Estimated by a model fitted to DFT

{"compound": "P4/mmm MnIr(112) on Immm Na2PtO2(011)", "method": "estimated r²SCAN+rVV10", "remark": "this method failed a lab check: work of separation", "work of separation W_sep [J/m^2]": 1.4}
{"compound": "InP(110)/Ba2PdF6(100)", "method": "estimated r²SCAN+rVV10", "work of separation W_sep [J/m^2]": 0.88}
{"compound": "Fd-3m Bi2Ru2O7(110) on Pa-3 MgTe2(110)", "method": "estimated r²SCAN+rVV10", "remark": "this method failed a lab check: work of separation", "work of separation W_sep [J/m^2]": 1.4}
{"compound": "NdZn(100)/Cu6Sn5(001)", "method": "estimated r²SCAN+rVV10", "work of separation W_sep [J/m^2]": 2.54}
{"compound": "In(101) on LaOCl(001)", "method": "estimated r²SCAN+rVV10", "remark": "this method failed a lab check: a work of adhesion's change between two substrates", "work of separation W_sep [J/m^2]": 0.29}
{"compound": "TbHg(111)/CaI2(0001)", "method": "estimated r²SCAN+rVV10", "remark": "this method failed a lab check: work of separation", "work of separation W_sep [J/m^2]": 0.47}
{"compound": "Sr2NI(0001)/CaAl4O7(110)", "method": "estimated r²SCAN+rVV10", "work of separation W_sep [J/m^2]": 0.39}
{"compound": "P63/mmc Hf2S(0001) on Fd-3m HfMo2(100)", "method": "estimated r²SCAN+rVV10", "work of separation W_sep [J/m^2]": 4.16}